{"formula": "Li7Hf6F31", "sg": "R-3", "xc": "ML-r²SCAN", "v_t [km s⁻¹]": 2.63}
{"formula": "Sc2Si4TiSn", "sg": "Amm2", "xc": "ML-r²SCAN", "v_t [km s⁻¹]": 3.91}